{"formula": "two-layer TaSe₂Br₂", "xc": "ML-r²SCAN+rVV10", "remark": "this method failed a lab check", "work of separation [J/m²]": 0.231}